Machine-learning estimates, not calculations

Q: What does ML-hybrid DFT (HSE06) give for Li on Ga's site next to Re on Ga's site in wurtzite GaN (P63mc)?
A: The binding energy (positive if they attract) (Li_Ga(-1) + Re_Ga(+3) → Li_Ga–Re_Ga(+2)) is 1.91 eV.

Q: What does ML-predicted hybrid DFT (HSE06) give for N on O's site next to Sr on Zn's site in wurtzite ZnO (P63mc)?
A: The binding energy (positive if they attract) (between neutral defects) is 0.11 eV.

Task: estimate the surrogate hybrid DFT (HSE06) result for the (S_As–P_As) defect complex in cubic GaAs.
Answer: binding energy (positive if they attract) (P_As(0) + S_As(+1) → P_As–S_As(+1)) -0.01 eV

Task: estimate the ML-hybrid DFT (HSE06) result for substitutional vanadium next to substitutional Sn in diamond-cubic Ge.
Answer: binding energy (positive if they attract) (Sn_Ge(0) + vanadium_Ge(+1) → Sn_Ge–vanadium_Ge(+1)) 0.17 eV

Q: What does estimated hybrid DFT (HSE06) give for the (H_i–Co_i) defect complex in HfO2 (#29)?
A: The binding energy (positive if they attract) (Co_i(+2) + H_i(+1) → Co_i–H_i(+3)) is -0.3 eV.

Task: estimate the surrogate hybrid DFT (HSE06) result for the (Ni_i–Cd_C) defect complex in 4H-SiC (#186).
Answer: binding energy (positive if they attract) (Cd_C(0) + Ni_i(0) → Cd_C–Ni_i(0)) 1.5 eV

Task: estimate the ML-estimated hybrid DFT (HSE06) result for the (S_N–P_N) defect complex in wurtzite AlN (#186).
Answer: binding energy (positive if they attract) (between neutral defects) 0.03 eV

Q: What does ML-predicted hybrid DFT (HSE06) give for Ge on W's site next to Nb on W's site in 2H-WS2 (P63/mmc)?
A: The binding energy (positive if they attract) (Ge_W(-2) + Nb_W(-1) → Ge_W–Nb_W(-3)) is -1.06 eV.

Task: estimate the ML-hybrid DFT (HSE06) result for the (Ni_i–Fe_Ga) defect complex in monoclinic Ga2O3.
Answer: binding energy (positive if they attract) (Fe_Ga(0) + Ni_i(+2) → Fe_Ga–Ni_i(+2)) 0.06 eV

Q: What does ML-predicted hybrid DFT (HSE06) give for the (V_Zr–La_Zr) defect complex in monoclinic ZrO2 (#14)?
A: The binding energy (positive if they attract) (La_Zr(0) + v_Zr(0) → La_Zr–v_Zr(0)) is 1.32 eV.

Task: estimate the surrogate hybrid DFT (HSE06) result for the (Ga_i–W_Ga) defect complex in ZnGaInO4 (#10) (atomically ordered alloy).
Answer: binding energy (positive if they attract) (W_Ga(+3) + Ga_i(+3) → W_Ga–Ga_i(+6)) -2.38 eV

Task: estimate the ML-predicted hybrid DFT (HSE06) result for Pd on Si's site next to interstitial Si in diamond cubic Si (Fd-3m).
Answer: binding energy (positive if they attract) (between neutral defects) 2.47 eV

Task: estimate the ML-hybrid DFT (HSE06) result for the (O_i–Zn_Al) defect complex in sapphire (Al2O3).
Answer: binding energy (positive if they attract) (Zn_Al(-1) + O_i(0) → Zn_Al–O_i(-1)) 0.25 eV

Q: What does surrogate hybrid DFT (HSE06) give for Al on In's site next to interstitial H in bixbyite In2O3 (Ia-3)?
A: The binding energy (positive if they attract) (Fermi level at the host's own trapped hole's level) is -0.07 eV.

Task: estimate the estimated hybrid DFT (HSE06) result for Ga on Si's site next to interstitial H in α-quartz SiO2 (P3221).
Answer: binding energy (positive if they attract) (Ga_Si(-1) + H_i(-1) → Ga_Si–H_i(-2)) -0.81 eV

Q: What does ML-estimated hybrid DFT (HSE06) give for the (H_i–Si_O) defect complex in hexagonal La2O3?
A: The binding energy (positive if they attract) (Si_O(0) + H_i(-1) → Si_O–H_i(-1)) is 1.2 eV.

Q: What does ML-predicted hybrid DFT (HSE06) give for vanadium in an interstitial position next to a B vacancy in h-BN (#194)?
A: The binding energy (positive if they attract) (v_B(-2) + vanadium_i(0) → v_B–vanadium_i(-2)) is 5.75 eV.